Estimates, from a fitted model

# ML-estimated energy gap [electronvolts]; ML-estimated atomic volume [Å³]; ML-estimated energy of formation [eV per atom]; ML-estimated thermal conductivity λ [W/mK]
Cs2SeI6 = 1.3, 42.6, -0.77, 0.416
Mn0.53Ga2Zn0.47Se4 = 2.4, 24.4, -0.81, 1.94
CsMnS4P = 3.0, 27.2, -0.97, 1.24
Pr0.35Y0.65H3 (Fm-3m) = 2.3, 10.22, -0.62, 3.72
CaK2SiO4 = 5.5, 15.53, -2.84, 1.95
WS0.4O1.6 = 1.5, 12.42, -1.80, 18.9
SrTe0.5Se0.35S0.15 = 3.4, 32.8, -2.15, 2.80
Mg7Sb6H4O24 = 4.2, 10.37, -2.11, 6.1
GaTbSr2S5 = 3.0, 23.8, -2.01, 1.12
Li2Al2GeSe6 = 2.8, 23.9, -0.98, 2.01
CrBi1.5Sb0.5I2O11 = 2.4, 14.60, -0.98, 1.12
Ba0.25Ca0.75OF = 4.7, 14.16, -3.25, 1.89
In0.09Ga0.91Sb = 0.63, 29.0, -0.20, 10.6
W3Mg2O8 = 1.7, 10.94, -2.35, 7.5
Li2N2 (Immm) = 2.0, 9.40, -0.32, 27.0
Sr2Ba2B4O10 = 5.4, 14.08, -3.08, 1.88
Zn9MgKAsP6 = 1.4, 19.23, -0.45, 1.88
Lu0.86Tb0.14VO4 = 3.7, 13.02, -3.15, 6.7
La0.66In0.34Sb0.25As0.75 = 0.26, 27.6, -1.14, 1.18
Sb0.29Bi0.71SeI = 1.4, 31.9, -0.34, 0.60
Ba2Zn3N2O2 = 1.9, 15.31, -1.30, 2.39
CuInSNI0.0095Cl0.0005 = 1.1, 16.54, -0.19, 6.6
VRb2Nb6Cl18 = 1.1, 23.4, -1.65, 1.57
Li2MgGeSeS3 = 3.1, 21.4, -1.18, 2.82
In1.7Cu0.41Se2.59 = 1.1, 27.0, -0.59, 2.40
Ag7MnK6AsSe10 = 1.5, 26.3, -0.70, 0.420
Mg0.95Sr0.05Cl2 = 7.5, 22.8, -2.25, 3.09
HfS2.95Te0.05 (P2_1/m) = 2.0, 20.7, -1.48, 3.56
AlK2H5 = 4.1, 14.89, -0.30, 3.18
Mg2.94Hg0.06P2 = 1.8, 21.5, -0.80, 3.98
Sr0.2Ba1.8P2Cd = 1.4, 29.8, -1.02, 1.09
RbP4Ag11S16 = 2.6, 21.7, -0.37, 0.305